ML-r2SCAN+rVV10 with HSE06 band edges predicts that Fm-3m Tl2PtCl6(111) on Fd-3m Ge(100) has a valence band offset of Tl$_{2}$PtCl$_{6}$ with respect to Ge of -1.92 eV.
ML-r2SCAN+rVV10 with HSE06 band edges predicts that the Fd-3m MgSc$_{2}$S$_{4}$(100)/Fd-3m ZnAl$_{2}$S$_{4}$(100) interface has a valence band offset of MgSc$_{2}$S$_{4}$ with respect to ZnAl$_{2}$S$_{4}$ of 0.11 eV.
ML-r2SCAN+rVV10 with HSE06 band edges gives Pnma YAlO3(110) on R-3m CaCN2(01-12) a valence band offset of YAlO$_{3}$ with respect to CaCN$_{2}$ of -1.60 eV.
ML-r2SCAN+rVV10 with HSE06 band edges gives I4/m Ga2Te5(121) on Pca21 ZrO2(110) a valence band offset of Ga$_{2}$Te$_{5}$ with respect to ZrO$_{2}$ of 2.76 eV.
ML-r2SCAN+rVV10 with HSE06 band edges gives the Fm-3m SrO(100)/P4/nmm NaMgAs(001) interface a valence band offset of SrO with respect to NaMgAs of -1.91 eV.
ML-r2SCAN+rVV10 with HSE06 band edges gives the Cmcm InPO$_{4}$(011)/F-43m LiZnP(110) interface a valence band offset of InPO$_{4}$ with respect to LiZnP of -3.16 eV.
ML-r2SCAN+rVV10 with HSE06 band edges predicts that the P-3m1 Mg$_{3}$Sb$_{2}$(0001)/Pm-3m CsPbCl$_{3}$(100) interface has a valence band offset of Mg$_{3}$Sb$_{2}$ with respect to CsPbCl$_{3}$ of 1.37 eV.
ML-r2SCAN+rVV10 with HSE06 band edges predicts that the P2$_{1}$/m V$_{2}$O$_{5}$(001)/F-43m BAs(110) interface has a valence band offset of V$_{2}$O$_{5}$ with respect to BAs of -2.16 eV.
ML-r2SCAN+rVV10 with HSE06 band edges predicts that the F-43m GaAs(100)/Pnma LaGaO$_{3}$(100) interface has a valence band offset of GaAs with respect to LaGaO$_{3}$ of 3.76 eV.
ML-r2SCAN+rVV10 with HSE06 band edges gives Cmcm InBr(010) on P3121 B2O3(10-11), fit 2 a valence band offset of InBr with respect to B$_{2}$O$_{3}$ of 5.35 eV.
ML-r2SCAN+rVV10 with HSE06 band edges predicts that the I-42d CuBSe$_{2}$(110)/Pm-3m BaSnO$_{3}$(110) interface has a valence band offset of CuBSe$_{2}$ with respect to BaSnO$_{3}$ of 2.63 eV.
ML-r2SCAN+rVV10 with HSE06 band edges predicts that the F-43m BP(100)/P4$_{2}$/mnm SnO$_{2}$(110) interface has a valence band offset of BP with respect to SnO$_{2}$ of 2.69 eV.
ML-r2SCAN+rVV10 with HSE06 band edges gives the R-3c MgCO$_{3}$(10-14)/F-43m GaAs(110) interface a valence band offset of MgCO$_{3}$ with respect to GaAs of -4.12 eV.
ML-r2SCAN+rVV10 with HSE06 band edges gives Pm-3m KTaO3(100) on R-3m RbLuSe2(10-14) a valence band offset of KTaO$_{3}$ with respect to RbLuSe$_{2}$ of -2.74 eV.
ML-r2SCAN+rVV10 with HSE06 band edges predicts that the F-43m InSb(100)/F-43m InP(110) interface has a valence band offset of InSb with respect to InP of 0.86 eV.
ML-r2SCAN+rVV10 with HSE06 band edges predicts that Fm-3m BaF2(111) on P41212 TeO2(110), fit 2 has a valence band offset of BaF$_{2}$ with respect to TeO$_{2}$ of -2.69 eV.
ML-r2SCAN+rVV10 with HSE06 band edges gives the Pnma CaSc$_{2}$O$_{4}$(001)/P3$_{1}$21 GeO$_{2}$(10-11) interface a valence band offset of CaSc$_{2}$O$_{4}$ with respect to GeO$_{2}$ of 1.68 eV.
ML-r2SCAN+rVV10 with HSE06 band edges predicts that the I4/mmm Ba$_{2}$ZrS$_{4}$(001)/Pnma YAlO$_{3}$(100) interface has a valence band offset of Ba$_{2}$ZrS$_{4}$ with respect to YAlO$_{3}$ of 2.12 eV.
ML-r2SCAN+rVV10 with HSE06 band edges gives the P-31m CdAs$_{2}$O$_{6}$(10-10)/Pmn2$_{1}$ AgCd$_{2}$GaS$_{4}$(110) interface, fit 2 a valence band offset of CdAs$_{2}$O$_{6}$ with respect to AgCd$_{2}$GaS$_{4}$ of -2.79 eV.
ML-r2SCAN+rVV10 with HSE06 band edges predicts that the Fd-3m Ge(100)/Ia-3 Pr$_{2}$O$_{3}$(100) interface (remark: 4f levels left out) has a valence band offset of Ge with respect to Pr$_{2}$O$_{3}$ of 3.20 eV.
ML-r2SCAN+rVV10 with HSE06 band edges predicts that I41/amd HfSiO4(101) on Pnma YScO3(100) has a valence band offset of HfSiO$_{4}$ with respect to YScO$_{3}$ of -0.58 eV.
ML-r2SCAN+rVV10 with HSE06 band edges predicts that the P3m1 CuScS$_{2}$(11-20)/P-3m1 MgI$_{2}$(0001) interface has a valence band offset of CuScS$_{2}$ with respect to MgI$_{2}$ of 1.76 eV.
ML-r2SCAN+rVV10 with HSE06 band edges gives R-3m Bi2Se3(0001) on Ibam Ba2ZnSb2(110) a valence band offset of Bi$_{2}$Se$_{3}$ with respect to Ba$_{2}$ZnSb$_{2}$ of -1.19 eV.
ML-r2SCAN+rVV10 with HSE06 band edges gives the Fm-3m NaF(100)/P6$_{3}$/mmc MoS$_{2}$(0001) interface a valence band offset of NaF with respect to MoS$_{2}$ of -2.87 eV.
ML-r2SCAN+rVV10 with HSE06 band edges gives the Fm-3m PbF$_{2}$(111)/R-3m RbLuSe$_{2}$(0001) interface a valence band offset of PbF$_{2}$ with respect to RbLuSe$_{2}$ of -4.73 eV.
ML-r2SCAN+rVV10 with HSE06 band edges gives the P-3m1 BaMg$_{2}$Sb$_{2}$(0001)/Cmc2$_{1}$ Zn$_{2}$PN$_{3}$(100) interface, fit 2 a valence band offset of BaMg$_{2}$Sb$_{2}$ with respect to Zn$_{2}$PN$_{3}$ of 1.61 eV.
ML-r2SCAN+rVV10 with HSE06 band edges gives F-43m ZnSe(111)B on P-3m1 MgCl2(0001) a valence band offset of ZnSe with respect to MgCl$_{2}$ of 3.96 eV.
ML-r2SCAN+rVV10 with HSE06 band edges predicts that the I-42d MgGeAs$_{2}$(001)/R-3m RbPrSe$_{2}$(10-14) interface (remark: 4f levels left out) has a valence band offset of MgGeAs$_{2}$ with respect to RbPrSe$_{2}$ of 0.96 eV.
ML-r2SCAN+rVV10 with HSE06 band edges gives the Pnma LaBO$_{3}$(011)/P6$_{3}$/mmc MoS$_{2}$(0001) interface a valence band offset of LaBO$_{3}$ with respect to MoS$_{2}$ of -0.33 eV.
ML-r2SCAN+rVV10 with HSE06 band edges gives the P2/c YTaO$_{4}$(001)/P-4m2 CdZnTe$_{2}$(100) [zincblende (110)] interface a valence band offset of YTaO$_{4}$ with respect to CdZnTe$_{2}$ of -3.41 eV.
ML-r2SCAN+rVV10 with HSE06 band edges gives the Fm-3m K$_{2}$SnCl$_{6}$(111)/R-3m NaTmS$_{2}$(10-14) interface (remark: 4f levels left out) a valence band offset of K$_{2}$SnCl$_{6}$ with respect to NaTmS$_{2}$ of -2.63 eV.
ML-r2SCAN+rVV10 with HSE06 band edges predicts that the P6$_{3}$mc CdSe(10-10)/P4$_{2}$/mnm MgF$_{2}$(110) interface has a valence band offset of CdSe with respect to MgF$_{2}$ of 5.12 eV.